Estimates for ideal, clean interfaces

Crystal & Method & Remark & Result \\
\hline
P6/mmm YGa$_{2}$(11$\bar{2}$0)/Im$\bar{3}$m Cr(110) interface & ML-predicted r2SCAN+rVV10 & - & work of separation per unit area 3.03 J m-2 \\
R$\bar{3}$m GeSb$_{2}$Te$_{4}$(0001)/P6$_{3}$/mmc BaAgSb(0001) interface & ML-predicted r2SCAN+rVV10 & - & work of separation per unit area 0.49 J m-2 \\
P$\bar{3}$m1 Ti$_{2}$O(0001)/C2/m CuAl(001) interface & ML-predicted r2SCAN+rVV10 & - & work of separation per unit area 3.72 J m-2 \\
P63mc GaN(11-20) on C2221 Y3TaO7(010) & ML-predicted r2SCAN+rVV10 & - & work of separation per unit area 1.37 J m-2 \\
P6/mmm YSi$_{2}$(11$\bar{2}$0)/Pbcn Mo$_{2}$C(101) interface & ML-predicted r2SCAN+rVV10 & - & work of separation per unit area 3.42 J m-2 \\
Cmc2$_{1}$ Ag$_{5}$SbS$_{4}$(110)/Pnma Sn$_{2}$S$_{3}$(001) interface & ML-predicted r2SCAN+rVV10 & - & work of separation per unit area 0.41 J m-2 \\
P2$_{1}$3 RhSi(110)/F$\bar{4}$3m BP(100) interface & ML-predicted r2SCAN+rVV10 & this method failed a lab check: work of separation & work of separation per unit area 2.7 J m-2 \\
P6/mmm SrAg$_{5}$(0001)/P$\bar{3}$m1 NiTe$_{2}$(0001) interface & ML-predicted r2SCAN+rVV10 & - & work of separation per unit area 1.29 J m-2 \\
P63/mmc Ti2AlN(0001) on Fm-3m Pt(100) & ML-predicted r2SCAN+rVV10 & - & work of separation per unit area 6.58 J m-2 \\
Fm$\bar{3}$m Li$_{2}$Se(110)/I4/mcm SrS$_{2}$(001) interface & ML-predicted r2SCAN+rVV10 & - & work of separation per unit area 0.71 J m-2 \\
I4$_{1}$/amd WB(112)/Fm$\bar{3}$m GeTe(100) interface & ML-predicted r2SCAN+rVV10 & this method failed a lab check: work of separation & work of separation per unit area 1.69 J m-2 \\
Cmcm LaRh(111)/Fm$\bar{3}$m Au(111) interface & ML-predicted r2SCAN+rVV10 & - & work of separation per unit area 2.38 J m-2 \\
Cmcm ZrGe$_{2}$(001)/Pm$\bar{3}$m TmMg(100) interface & ML-predicted r2SCAN+rVV10 & - & work of separation per unit area 2.69 J m-2 \\
I4$_{1}$md NbAs(101)/Pm$\bar{3}$m Sc$_{3}$InN(110) interface & ML-predicted r2SCAN+rVV10 & - & work of separation per unit area 2.69 J m-2 \\
Im$\bar{3}$m Cs(110)/Fm$\bar{3}$m Pt(111) interface & ML-predicted r2SCAN+rVV10 & - & work of separation per unit area 1.58 J m-2 \\
I4/mcm Cr$_{5}$B$_{3}$(001)/P6$_{3}$/mcm Nb$_{5}$N$_{6}$(10$\bar{1}$0) interface & ML-predicted r2SCAN+rVV10 & - & work of separation per unit area 5.04 J m-2 \\
I4/mmm Hf3Te2(001) on P41212 SiO2(001) & ML-predicted r2SCAN+rVV10 & this method failed a lab check: work of separation & work of separation per unit area 0.54 J m-2 \\
B-terminated W$_{2}$B(001)/NiAl(110) interface & ML-predicted r2SCAN+rVV10 & this method has passed no lab check, and failed one on pairs that react & interface separation energy 3.57 J m-2 \\
P-6m2 NbN(10-10) on Fm-3m NiO(100) & ML-predicted r2SCAN+rVV10 & this method failed a lab check: work of separation & work of separation per unit area 2.49 J m-2 \\
P6$_{3}$/mmc Lu(10$\bar{1}$1)/P4/mbm Hf$_{3}$Si$_{2}$(100) interface & ML-predicted r2SCAN+rVV10 & - & work of separation per unit area 3.3 J m-2 \\
P6$_{3}$/mmc Ru(0001)/I4/mmm La$_{2}$O$_{2}$Te(101) interface & ML-predicted r2SCAN+rVV10 & this method failed a lab check: work of separation & work of separation per unit area 0.92 J m-2 \\
I4/mcm Zr$_{2}$Si(211)/P4/nmm TaMoN(001) interface & ML-predicted r2SCAN+rVV10 & - & work of separation per unit area 2.58 J m-2 \\
I-43m Li3NbO4(100) on F-43m CdS(100) & ML-predicted r2SCAN+rVV10 & - & work of separation per unit area 0.57 J m-2 \\
Pm$\bar{3}$m TmMg(100)/Pnma Pd$_{3}$B(001) interface & ML-predicted r2SCAN+rVV10 & - & work of separation per unit area 3.72 J m-2 \\